A fitted model's guesses for possibly hypothetical materials (not first-principles results):

| Formula | Space group | Theory | Result |
|---|---|---|---|
| SrP2O6 (strontium metaphosphate) | P-1 | ML-DFT (r2SCAN) | Young's modulus (Y) 73 GPa |
| In2CrTe4 | P-3m1 | ML-r2SCAN+rVV10 | shear sound velocity 1.3 km/s |
| Cu3Nb8 | P21/c | ML-r2SCAN+U | maximum local magnetic moment 0.32 Bohr magnetons |
| Sr3MgBe2F12 | P-1 | ML-DFT (r2SCAN) | m_h* (∥ c) 15 m_e |